Q: What does ML-r2SCAN with HSE06 band edges give for Pd substituting for Cd in Cd(HF)(AsF6)2 [P21/c] (remark: further charges may be stable)?
A: The acceptor level (0/-1) above E_v is 5.91 eV.

Q: What does ML-DFT-PBEsol give for Ti8C3N2 [P21/m]?
A: The shear modulus μ is 118 GPa.

Q: What does ML-r2SCAN and r2SCAN+rVV10 give for Al2Zn4CdSe6S [Imm2]?
A: The static ε_r is 9.1.

Q: What does an ML model of a learned potential give for amorphous gallium-silicon-antimony-tellurium (8 at.% Ga, 30 at.% Si, 15 at.% Sb and 47 at.% Te)?
A: The specific mass is 4.64 g/cm^3.

Q: What does ML-r2SCAN+D4 give for SrCu2S2 [I41/amd]?
A: The predicted band gap is 2.07 eV.

Q: What does ML-DFT-r2SCAN give for GaO2 [I4/m]?
A: The shear modulus μ is 42.6 GPa.

Q: What does ML-DFT-r2SCAN give for Cu6Ga5 [Cm]?
A: The predicted band gap is 0.00 eV.

Q: What does ML-r2SCAN+rVV10 with HSE06 band edges give for Fm-3m Cu(111) on R3m GeTe(11-20) (remark: this method failed a lab check)?
A: The barrier height Φ_Bn is 0.52 eV.

Q: What does ML-DFT-r2SCAN give for NdSc3Ga5ClO13 [R3]?
A: The m_h is 4.4 m₀.

Task: estimate the ML-r2SCAN+rVV10 result for CaHf4N6 [Cmcm].
Answer: shear modulus μ 120 GPa

Task: estimate the ML-DFT-r2SCAN result for KLi2Ca2SbO6 [C2/m].
Answer: m_h 3.3 m₀

Task: estimate the ML-DFT-r2SCAN result for Cr12IrOsW3 [P2/c].
Answer: predicted band gap 0.00 eV

Task: estimate the ML model of a dielectric-dependent hybrid+SOC result for SrZrxSn1−xO3 (x = 0.25)/BiLuO3 grown on SrZr0.5Ti0.5O3(001) (remark: this method failed a lab check).
Answer: ΔE_c (second layer relative to the first layer) -0.11 eV

Q: What does ML-DFT-r2SCAN give for LiCu3S3 [P63/mcm]?
A: The predicted band gap is 0.00 eV.

Q: What does ML-r2SCAN+rVV10 give for amorphous Nb45H55 at 1.948 g/cm³ (remark: a learned potential made the glass)?
A: The Young's modulus is 139 GPa.

Task: estimate the ML-DFT-r2SCAN result for a dilute Rh solute in fcc gold.
Answer: solution energy referenced to the solute's elemental chemical potential 0.53 eV

Task: estimate the ML-r2SCAN with hybrid band edges result for amorphous Sn0.8Dy0.2O1.9 on Ga2AsSb (remark: a learned potential made the glass; this method failed a lab check; 4f levels left out).
Answer: conduction-edge offset (insulator minus the semiconductor) -0.30 eV

Task: estimate the ML-DFT-r2SCAN result for the (011) surface of Sr2As2O7 [P-1].
Answer: ionization potential (IP) 6.84 eV

Q: What does ML-DFT-r2SCAN give for Sr4In2AtIO6 [I-42d]?
A: The high-frequency relative permittivity is 4.20.

Task: estimate the ML-DFT-r2SCAN result for a (031)-oriented AlMo3N5 surface [Pmn21].
Answer: surface energy 2.39 J m-2

Task: estimate the ML-r2SCAN+rVV10 result for Rb4IrF4 [P2221].
Answer: m_h 14.7 m₀

Task: estimate the ML-DFT-r2SCAN result for BaMn18Zn2Ga15Co [Fmmm].
Answer: ΔE_f -0.20 eV atom⁻¹

Q: What does ML-r2SCAN with HSE06 band edges give for NiP on diamond(110) (remark: this method failed a lab check)?
A: The barrier height Φ_Bn is 4.22 eV.

Q: What does ML-DFT-r2SCAN give for Ca4Ga6Ge8Os5Pt3 [P-4m2]?
A: The free-carrier plasma frequency is 2.64 eV.